The following values are all machine-learning estimates of the named functional's results, rather than calculations or measurements. Some random noise has been added.

For reference, the ML-predicted r2SCAN+rVV10 separation energy per unit area (after relaxation, impurity kept on the side that minimizes the energy) for Bi(0001) on TaN(10-10) (tungsten carbide structure) with 8.9 atoms of Cl per square nanometre where the two meet (remark: this method has passed no lab check, and failed one on pairs that react) is 0.66 J/m2.
The table lists the ML-predicted HSE06 neutral-pair binding energy (positive when the pair is more stable than its separate neutral parts) for Mo occupying one Y site adjacent to an extra F atom between lattice sites in Y2O3 (Ia-3) as 2.10 eV.
Here the pair binding energy for Ni substituting for Al directly beside the O monovacancy in LaAlO3 (R-3c) (remark: all defects neutral) is given by ML-predicted HSE06 as 2.3 eV.
Our ML-predicted r2SCAN estimate of the work of adhesion (energy per area to part the interface into relaxed surfaces, leaving the impurity where the energy is lower) for the Sr(111)/Ta2C(01-11) (anti-CdI2 structure) boundary decorated with 1.0e15 H atoms per square centimetre (remark: not checked against measurements) is about 1.67 J/m².
For the nearest-neighbour configuration of In at a site normally held by Si and vanadium at an interstitial site in silicon, ML-predicted HSE06 gives the defect-pair binding energy (all species neutral, positive for attraction) as 1.6 eV.
Method: ML-predicted HSE06; property: binding energy (separated minus paired, all defects neutral); structure: an extra Nb atom between lattice sites and the S-on-Te substitution in adjacent positions in the zinc-blende ZnTe lattice; value: about 0.3 eV.
The predicted bulk-to-interface transfer energy (dopant energy at the best interface site minus that in the semiconductor) for the N interstitial at the interface of Si(001) with an overlayer of amorphous Tb2O3 (remark: an idealized interface; a learned potential made the glass), using ML-predicted r2SCAN, is -1.5 eV.
For anti-CdI2-type Nb2C(0001) coated with W(110), with 4.7 atoms/nm² of F at the boundary (remark: not checked against measurements), the impurity-modified work of separation expected from ML-predicted r2SCAN is 2.1 J/m².
Here the energy of segregation (dopant at the optimal interface site minus dopant in the semiconductor) for the Li_i defect at the interface between SrSi (relaxed from COD 1538529) and Ge(001) (remark: an idealized interface) is given by ML-predicted r2SCAN as about -0.60 eV.
Applied to the 1NN complex of an extra Hf atom between lattice sites with a single F interstitial in zinc-blende ZnSe, ML-predicted HSE06 gives the neutral-pair binding energy (positive when the pair is more stable than its separate neutral parts) as 3.0 eV.
Based on ML-predicted HSE06, the neutral-state binding energy for an interstitial Co atom with H substituting for Ge as its nearest neighbour in SiGe, ordered as zinc blende (the real alloy is random) is estimated at about 3.32 eV.
The impurity-modified work of separation for the Ir(111)/M′-fergusonite-type YTaO4(010) junction incorporating 5.0 F atoms per square nanometre (remark: not checked against measurements), according to ML-predicted r2SCAN, is 1.1 J/m².
Going by ML-predicted r2SCAN, the segregation energy (minimum dopant energy over interface sites minus its energy within the semiconductor) for a single W interstitial located at the Si(001)/YPd3 (relaxed from COD 1522384) boundary (remark: an idealized interface) should be about -2.6 eV.
